Output of a DFT surrogate for real and hypothetical materials (not calculations).

GaMgNd [P-62m, #189] / ML-r2SCAN meta-GGA / elastic constant C33 105 GPa
Ag3La3PtSe8 [R-3m] / ML-r2SCAN meta-GGA / elastic constant C33 72 GPa
Ba2YAlTe5 [Cmc21] / ML-r2SCAN+rVV10 and r2SCAN / elastic constant C33 47 GPa
HgGa4As4Te [R3m] / ML-r2SCAN+rVV10 / elastic constant C33 122 GPa
BaCuLi [C2/m, #12] / ML-r2SCAN meta-GGA / elastic constant C33 26 GPa
Ca6Li12N13Re3 [P4bm, #100] / ML-r2SCAN meta-GGA / elastic constant C33 138 GPa
Co18Mn4Nb21NiRh7 [P4/mmm, #123] / ML-r2SCAN meta-GGA / elastic constant C33 287 GPa
Cu3Hf3S8 [R-3m, #166] / ML-r2SCAN+rVV10 / elastic constant C33 125 GPa
In11SrZn [C2/m, #12] / ML-r2SCAN meta-GGA / elastic constant C33 49 GPa
U2Rh2In [P4/mbm] / ML-r2SCAN meta-GGA / elastic constant C33 160 GPa
MnAu5Ga [P4/mmm] / ML-r2SCAN meta-GGA / elastic constant C33 147 GPa
AsPo4Sn3 [I4/mmm, #139] / ML-r2SCAN+rVV10 / elastic constant C33 107 GPa
Hf2RhY2 [C2/c, #15] / ML-r2SCAN meta-GGA / elastic constant C33 125 GPa
F8HfPd2 [C2/m, #12] / ML-r2SCAN meta-GGA / elastic constant C33 109 GPa
AsC2MgZr4 [P-6m2, #187] / ML-r2SCAN meta-GGA / elastic constant C33 201 GPa
As3ScZr2 [C2/m, #12] / ML-r2SCAN meta-GGA / elastic constant C33 177 GPa
Ge2NiTa2 [C2/m, #12] / ML-r2SCAN meta-GGA / elastic constant C33 336 GPa
Cd8MgSe10Zn [P-1, #2] / ML-r2SCAN+rVV10 / elastic constant C33 79 GPa
CoZn2 [Pnma, #62] / ML-r2SCAN meta-GGA / elastic constant C33 203 GPa
Co3Cr2Ge [P-3m1, #164] / ML-r2SCAN meta-GGA / elastic constant C33 389 GPa
Cr2NiO6Ti [R3, #146] / ML-r2SCAN+U / elastic constant C33 324 GPa
Mg2Ir3Al [R-3m] / ML-r2SCAN meta-GGA / elastic constant C33 307 GPa
GeIr2Y2 [Immm, #71] / ML-r2SCAN meta-GGA / elastic constant C33 189 GPa
CrNi12Sb3 [R-3m, #166] / ML-r2SCAN meta-GGA / elastic constant C33 300 GPa